According to ML-r2SCAN+rVV10, Pnma Sr2Si(100) on R-3 ZnPdF6(01-12) has a shortest distance across the interface of 2.14 angstrom.
According to ML-r2SCAN+rVV10, hexagonal GaN (101̄0) with a hexagonal LiO (0001) overlayer has a shortest distance across the interface of 1.87 angstrom.
At the ML-r2SCAN+rVV10 level, tetragonal MoSi₂ (001) with a hexagonal Ta₂GaC (0001) overlayer shows a shortest distance across the interface of 2.50 angstrom.
According to ML-r2SCAN+rVV10, tetragonal Cu₂ZnGeS₄ (001) with a cubic CdTe (111)B overlayer has a shortest distance across the interface of 2.48 angstrom.
At the ML-r2SCAN+rVV10 level, tetragonal Bi₂O₂Se (101) with a cubic SrS (100) overlayer shows a shortest distance across the interface of 2.55 angstrom.
According to ML-r2SCAN+rVV10, Fd-3m SrPd2(110) on P21/m In6S7(001) has a shortest distance across the interface of 2.36 angstrom.
According to ML-r2SCAN+rVV10, tetragonal CuAlS₂ (101) with a tetragonal Hf₃Ge (110) overlayer has a shortest distance across the interface of 2.44 angstrom.
At the ML-r2SCAN+rVV10 level, fcc Ni (100) with a hexagonal Ti₂InN (0001) overlayer shows a shortest distance across the interface of 2.36 angstrom.
According to ML-r2SCAN+rVV10, cubic CdS (110) with a monoclinic Pt₃Si (110) overlayer has a shortest distance across the interface of 2.20 angstrom.
According to ML-r2SCAN+rVV10, orthorhombic Ag₂GeS₃ (010) with a TaN (112̄0) (P6̄2m) overlayer has a shortest distance across the interface of 1.99 angstrom.
At the ML-r2SCAN+rVV10 level, C2/m CoGe(100) on Im-3m Cs(110) shows a shortest distance across the interface of 3.11 angstrom.
At the ML-r2SCAN+rVV10 level, monoclinic As₂Te₃ (001) with a trigonal Hf₂N₂S (0001) overlayer, lattice match 2 shows a shortest distance across the interface of 2.39 angstrom.
According to ML-r2SCAN+rVV10, half-Heusler YNiSb (110) with a rhombohedral Sb (0001) overlayer has a shortest distance across the interface of 2.58 angstrom.
At the ML-r2SCAN+rVV10 level, cubic K₂SnCl₆ (111) with a face-centered cubic Ag (111) overlayer shows a shortest distance across the interface of 2.84 angstrom.
At the ML-r2SCAN+rVV10 level, hexagonal MoSe₂ (0001) with a body-centered tetragonal In (101) overlayer shows a shortest distance across the interface of 3.24 angstrom.
According to ML-r2SCAN+rVV10, orthorhombic TaNi₃ (001) with a C49 ZrSi₂ (010) overlayer has a shortest distance across the interface of 2.26 angstrom.
At the ML-r2SCAN+rVV10 level, C2/c Ta2O5(111) on Cmcm TlI(010) shows a shortest distance across the interface of 2.65 angstrom.
At the ML-r2SCAN+rVV10 level, orthorhombic NaAlF₄ (010) with a rock-salt LiF (100) overlayer shows a shortest distance across the interface of 2.23 angstrom.
At the ML-r2SCAN+rVV10 level, I-42m Ag2ZnSnS4(110) on P63/mmc MoSe2(0001) shows a shortest distance across the interface of 3.02 angstrom.
According to ML-r2SCAN+rVV10, Fm-3m Al(100) on Pnma Sr2Si(100) has a shortest distance across the interface of 2.54 angstrom.
According to ML-r2SCAN+rVV10, cubic Ge (100) with a cubic ZrN (100) overlayer, lattice match 2 has a shortest distance across the interface of 2.72 angstrom.
At the ML-r2SCAN+rVV10 level, R-3m AgScO2(0001) on Pbca HfO2(010) shows a shortest distance across the interface of 2.09 angstrom.
According to ML-r2SCAN+rVV10, fcc Cu (111) with a cubic Ta₃Al₂C (100) overlayer, lattice match 2 has a shortest distance across the interface of 2.03 angstrom.
According to ML-r2SCAN+rVV10, Pnma GeSe(001) on Fd-3m Si(110) has a shortest distance across the interface of 2.32 angstrom.